Estimated by a model fitted to DFT

1. cubic Co₂MnSi(110) with an orthorhombic cobalt digermanide (201) overlayer: estimated r2SCAN+rVV10 work of separation 3.38 J/m²
2. cubic gallium phosphide (100) with a rhombohedral SmSI(0001) overlayer: estimated r2SCAN+rVV10 work of separation 0.23 J/m²
3. Pm-3m RuAl(100) on I4/mcm Ta2B(001): estimated r2SCAN+rVV10 work of separation 6.97 J/m²
4. hexagonal NbAu₂(112̄0) with a hexagonal niobium nitride (101̄2) overlayer: estimated r2SCAN+rVV10 work of separation 3.85 J/m²
5. gold(001) bonded to Al-terminated vanadium aluminum carbide (0001): estimated r2SCAN+rVV10 (remark: this method has passed no lab check, and failed one on pairs that react) work of separation 3.2 J/m²
6. P-62m TaN(10-10) on Cmcm YGe(010): estimated r2SCAN+rVV10 work of separation 3.33 J/m²
7. Pm-3m LuMg(111) on Pnma Ca2Sn(100): estimated r2SCAN+rVV10 (remark: this method failed a lab check: work of separation) work of separation 1.61 J/m²
8. hexagonal zirconium monotelluride (101̄1) with a tetragonal manganese aluminum (201) overlayer: estimated r2SCAN+rVV10 work of separation 2.37 J/m²